# Properties predicted by machine learning for known or invented materials (not first-principles results)

tetragonal Cu2ZnSnSe4(100) grown on rhombohedral Al2O3(01-12) | ML-r²SCAN+rVV10 with HSE06 band edges | valence band lineup (Cu2ZnSnSe4 measured from Al2O3) 3.16 eV
Sb22Se78 glass | ML-DFT (r2SCAN) (remark: a learned potential made the glass) | ε(0) 18.3
xenotime TbPO4, Cl substituting for O, defect formation energy minimized over growth conditions | ML-r²SCAN with HSE06 band edges (remark: further charges may be stable) | defect formation energy at mid-gap 3.06 eV
N impurity in Ru at T = 600 K | ML-DFT (r2SCAN) | grain boundary segregation free energy -1.14 eV
GaAs0.5625P0.4375/In0.0625Al0.0625Ga0.875P on GaAs(001) | ML-HSE06 with spin–orbit coupling (remark: this method failed a lab check) | valence band lineup (GaAs0.5625P0.4375 measured from In0.0625Al0.0625Ga0.875P) 0.20 eV
L10 NbIr(101)/tetragonal KInTe2(100) | ML-r²SCAN+rVV10 with HSE06 band edges (remark: this method failed a lab check) | barrier height ΦBn 0.21 eV
Zr0.48Hf0.4Y0.12O1.94 glass | ML-r²SCAN+rVV10 (remark: a learned potential made the glass) | Young's modulus E 140 GPa
junction between InGaSb (In content 31.25%) and AlAsSb (Sb content 68.75%), pseudomorphic on GaSb(001) | ML-HSE06 with spin–orbit coupling (remark: this method failed a lab check) | conduction band lineup (AlAs0.3125Sb0.6875 measured from In0.3125Ga0.6875Sb) 0.35 eV
ZrRuIrZn (F-43m) | ML-DFT (r2SCAN) | estimated band-gap energy 0.00 eV
Ir6Pd2B8ClBr2 (P-1) | ML-DFT (r2SCAN) | modulus of rigidity 19.9 GPa
BaPbSi2O6 (P21) | ML-DFT (r2SCAN) (remark: without LO-TO splitting) | maximum zone-center phonon frequency (no LO-TO splitting) 1076 cm⁻¹
NiTaWO6 (P42nm) | ML-DFT (r2SCAN) | electron effective mass m* 3.6 m0
junction between β-Al0.25In0.5Ga1.25O3 and β-(Al0.375Ga0.625)2O3, pseudomorphic on β-Al1.25Ga0.75O3(−201) | an ML model of a dielectric-dependent hybrid with spin–orbit coupling (remark: this method failed a lab check) | valence band lineup (β-Al0.25In0.5Ga1.25O3 measured from β-Al0.75Ga1.25O3) 0.56 eV
Si(110) with a NbCr2 overlayer | ML-r²SCAN with HSE06 band edges (remark: this method failed a lab check) | barrier height ΦBn 0.42 eV
monolayer ZrSe2 on Cu(110) | ML-r²SCAN+rVV10 | Wad (unrelaxed) 1.13 J m⁻²
amorphous Mg41As40Sc19 oxide | ML-DFT (r2SCAN) (remark: a learned potential made the glass) | ΔEf -2.66 eV per atom
TiAl(101) on TiAl-ended Ti3AlC(001) (antiperovskite structure) | ML-r²SCAN+rVV10 (remark: this method failed a lab check) | work of separation W_sep 2.95 J m⁻²
Ba2MnHfSe5 (Cmc21) | ML-r²SCAN+rVV10 | modulus of rigidity 22.4 GPa
Tl8GaB7S2O14 (Cm) | ML-DFT (r2SCAN) | εs 14.9
InAlAs2(001) with a TiRh3 overlayer | ML-r²SCAN with HSE06 band edges (remark: this method failed a lab check) | barrier height ΦBn 0.62 eV
tetragonal SrMoO4(112) deposited on rhombohedral RbTmO2(10-14) | ML-r²SCAN+rVV10 (remark: this method failed a lab check) | work of separation W_sep 0.80 J m⁻²
Sr6Sb2PN(21-30) slab (P63/mmc), from the bulk band edges | ML-hybrid DFT (HSE06) | ionization potential 2.49 eV
Ba3AgN (P63/mmc) | ML-r²SCAN+rVV10 | enthalpy of formation -0.42 eV per atom
RhIrSnTe (Pmn21) | ML-DFT (r2SCAN) | modulus of rigidity 54 GPa